1. cubic YPd₃ (111) deposited on orthorhombic GdScO₃ (110): ML-r2SCAN+rVV10 with HSE06 band edges (remark: this method failed a lab check; 4f levels left out) electron injection barrier 2.8 eV
2. bcc molybdenum, Pd in dilute solid solution: ML-r2SCAN heat of solution with respect to the pure elemental solute 1.0 eV
3. SiC (space group F-43m), Hg on Si's site: an ML model of the study of a defect (r2SCAN, against HSE06's band edges) (remark: further charges may be stable) defect formation energy at mid-gap under the most favorable growth conditions 6.5 eV
4. Ca₃B(CN₂)₂F₅ (space group Cm, #8): ML-r2SCAN r2SCAN high-frequency relative permittivity 2.7
5. interface of NaNb₀.₇₅Ta₀.₂₅O₃ with SrTiO₃, pseudomorphic on KTaO₃(001): an ML model of a dielectric-dependent hybrid with spin–orbit coupling (remark: this method failed a lab check) valence band offset of the first layer with respect to the second layer -0.2 eV
6. Li(110) on Al2O3(0001) (corundum structure): ML-r2SCAN+rVV10 with HSE06 band edges electron injection barrier 2.7 eV
7. PtSeO4 (space group Cmcm): ML-HSE06 predicted band gap 2.7 eV
8. YHfNi7PbO15 (space group P63/mmc): ML-r2SCAN+U predicted band gap 0.0 eV
9. amorphous SiO₂/HfO₂ with a mixed-oxide dipole layer (50% Eu, 50% Lu, 10.9×10¹⁴ cations/cm²): ML-r2SCAN (remark: a learned potential made the glass; this method failed a lab check; the HfO2 is largely crystalline) threshold voltage shift ΔVth -0.35 V
10. La₂Fe₂Ga₂O₉ (space group Pbam, #55): ML-r2SCAN+U B0 144 GPa
11. Se₉₂Te₈ glass: ML-r2SCAN+D3 (remark: a learned potential made the glass) E_form 0.1 eV/atom
12. CaSi₃ (space group I4/mmm, #139): ML-r2SCAN, from the Fermi surface directionally averaged Drude plasma energy 4.7 eV
13. cubic MnS (100)/cubic SnF₃ (111) interface: ML-r2SCAN+rVV10 with HSE06 band edges valence band offset of the film with respect to the substrate 2.2 eV
14. Sc₃Co₂Sb₃ (space group Cmcm, #63), migration of the Sc interstitial, path: the easiest: ML-r2SCAN on a learned potential's paths diffusion energy barrier 0.9 eV
15. HoAgBeAs₂ (space group P3m1, #156): ML-r2SCAN (remark: 4f levels left out) predicted band gap 0.5 eV
16. Zr₃O₃N₂ (space group Cmcm, #63), Sc incorporated on the Zr sublattice: an ML model of the study of a defect (r2SCAN, against HSE06's band edges) (remark: further charges may be stable) defect formation energy at mid-gap under the most favorable growth conditions 1.2 eV